Compound	Space group	Method	Speed of sound (transverse waves) [km/s]
monoclinic Pt4PdSi	C2/m, #12	ML-DFT (r2SCAN)	1.84